Ag6Br18Ge3MgSc2 [P3m1, no. 156]; ML-r²SCAN+rVV10; me* 2.64 m0
AuPSSe2Tl [C2/m, no. 12]; ML-r2SCAN; me* 0.37 m0
CaF9Hg2Rb3 [P-3m1, no. 164]; ML-r2SCAN; me* 0.56 m0
CuGeOBr [Pmc21]; ML-r2SCAN; me* 0.73 m0
Br6Cs3Rh [Fm-3m, no. 225]; ML-r2SCAN; me* 1.02 m0
F7PaRb2 [C2/c, no. 15]; ML-r2SCAN; me* 47 m0
C7H14CuN4S2 [P21]; ML-r²SCAN+rVV10; me* 20.6 m0
KCoInTe3 [P21/m]; ML-r2SCAN; me* 3.0 m0
BiLu3O16P4 [P-3, no. 147]; ML-r2SCAN; me* 2.69 m0
BaCu16HgO10 [C2/c, no. 15]; ML-r²SCAN+U+rVV10; me* 1.53 m0
RbBe2AlF8 [R-3m]; ML-r2SCAN; me* 0.60 m0
GeKNdO4 [P2_1, no. 4]; ML-r²SCAN+rVV10; me* 0.51 m0
FrLi5(GaO3)2 [C2/c]; ML-r2SCAN; me* 0.43 m0
HgRb2SiTe4 [I-42m, no. 121]; ML-r²SCAN+rVV10; me* 0.34 m0
Br4NpO2Rb2 [C2/m, no. 12]; ML-r²SCAN+rVV10; me* 11.4 m0
Hf2O6SSn2 [Pbcm, no. 57]; ML-r²SCAN+rVV10; me* 0.62 m0
Al2BeSe4 [Fd-3m, no. 227]; ML-r2SCAN; me* 0.37 m0
B2Ca4S9Zr [C2, no. 5]; ML-r2SCAN; me* 1.64 m0
AgHoO8W2 [C2/m, no. 12]; ML-r²SCAN+rVV10; me* 2.57 m0
Rb2AgZnF6 [Pm]; ML-r2SCAN; me* 3.0 m0
BrCuF2KN6 [R3, no. 146]; ML-r²SCAN+rVV10; me* 14.6 m0
BrCu2F2Fr [P2_1/m, no. 11]; ML-r²SCAN+rVV10; me* 0.49 m0
F6Tl2V [R32, no. 155]; ML-r²SCAN+U; me* 28 m0
CuO8P2Pb2 [C2/m, no. 12]; ML-r2SCAN; me* 12.0 m0
Co3MgNi8O32P8 [P1, no. 1]; ML-r²SCAN+U; me* 38 m0
Mo2O8SnZn [R-3, no. 148]; ML-r2SCAN; me* 3.1 m0
As2Ga4Rh3S17Sc3 [Pnma, no. 62]; ML-r2SCAN; me* 1.59 m0
AgHCO2 [Cmcm, no. 63]; ML-r2SCAN; me* 1.07 m0
B2S5Sn2 [P-3m1, no. 164]; ML-r²SCAN+rVV10; me* 0.50 m0
BaTeO3 [P21/m]; ML-r2SCAN; me* 1.25 m0
GeORb2S2 [Amm2, no. 38]; ML-r²SCAN+rVV10; me* 0.49 m0
CuKO5Y2 [Immm, no. 71]; ML-r²SCAN+U; me* 1.97 m0